{"formula": "BaF2(110) [Fm-3m]/ZrSe2(110) [P42/mnm] junction, coincidence cell 2", "xc": "ML-r2SCAN+rVV10 with HSE06 band edges", "barrier height for holes going from the film to the substrate [eV]": -3.66}
{"formula": "RbBr(100) [Fm-3m]/MgCN2(01-12) [R-3m] junction", "xc": "ML-r2SCAN+rVV10 with HSE06 band edges", "barrier height for holes going from the film to the substrate [eV]": -0.77}
{"formula": "KAlF4(102) [P4/mbm]/ZnTe(111)B [F-43m] junction", "xc": "ML-r2SCAN+rVV10 with HSE06 band edges", "barrier height for holes going from the film to the substrate [eV]": -5.91}
{"formula": "ZnSnF6(01-12) [R-3]/LaAlO3(11-20) [R-3c] junction", "xc": "ML-r2SCAN+rVV10 with HSE06 band edges", "barrier height for holes going from the film to the substrate [eV]": -2.83}